Machine-learning estimates, not calculations

β-gallium(III) oxide (No. 12), interstitial vanadium complexed with an O self-interstitial
functional: estimated DFT-HSE06
binding energy (positive if they attract) (between neutral defects): 3.15 eV

zinc-blende BN, C_B-Zn_B pair
functional: estimated HSE06
binding energy (positive if they attract) (C_B(+1) + Zn_B(0) → C_B–Zn_B(+1)): 0.48 eV